These calculated values have been blurred a little, so none is exact

- HfO2 (space group Pca21), F on O's site next to N on O's site: approximate HSE06 position of the +4/+2 level above the VBM 1.41 eV